Within ML-DFT-r2SCAN, In₈Al₃ (C2/m) is found to have an ε_2^inter(5 eV) of 1.0.

CaMg₄Co (Pmma) was studied in ML-DFT-r2SCAN, where its ε_2^inter(5 eV) equals 2.4.

Y3Zr3Ni2As2 (I4/mmm) was studied in ML-DFT-r2SCAN, where its ε_2^inter(5 eV) equals 9.

Rh₈Ta (I4/mmm) was studied in ML-DFT-r2SCAN, where its ε_2^inter(5 eV) equals 6.7.

Within ML-DFT-r2SCAN, Y₃Al (P6₃/mmc) is found to have an ε_2^inter(5 eV) of 5.6.

BeB2 (P4332) was studied in ML-DFT-r2SCAN, where its ε_2^inter(5 eV) equals 6.7.

Sc₃Zn₂Fe₆Ag₆ (P3̄m1) was studied in ML-DFT-r2SCAN, where its ε_2^inter(5 eV) equals 6.0.

Ca₂O₃Ge₅ (Ibam) was studied in ML-DFT-r2SCAN, where its ε_2^inter(5 eV) equals 6.8.

Within ML-DFT-r2SCAN, Ca₄AgZn₃ (Pmm2) is found to have an ε_2^inter(5 eV) of 3.5.

SrAuGa₂Sn (P4/mbm) was studied in ML-DFT-r2SCAN, where its ε_2^inter(5 eV) equals 5.1.

Within ML-DFT-r2SCAN, PtGeAuZn (Pmmm) is found to have an ε_2^inter(5 eV) of 7.4.

Within ML-DFT-r2SCAN, Ta₄GeSb₂ (I4/mcm) is found to have an ε_2^inter(5 eV) of 13.

Cu₂PdRh (Pm3̄n) was studied in ML-DFT-r2SCAN, where its ε_2^inter(5 eV) equals 5.3.

MnHfN₂ (I4₁/amd) was studied in ML-DFT-r2SCAN, where its ε_2^inter(5 eV) equals 6.4.

Ni₄Mo₆PtN₄ (P3̄m1) was studied in ML-DFT-r2SCAN, where its ε_2^inter(5 eV) equals 10.

Within ML-DFT-r2SCAN, CePt₅ (P6/mmm) is found to have an ε_2^inter(5 eV) of 7.2.